# A fitted model's guesses for real and hypothetical materials

ML-r2SCAN run on GaPtMn2 (Fm-3m, no. 225) (remark: without LO-TO splitting) finished: maximum zone-center phonon frequency (no LO-TO splitting) = 214 cm^-1
ML-r2SCAN run on Pt2PdCr2ScK3Se10 (C2/m, no. 12) finished: estimated band-gap energy = 0.47 eV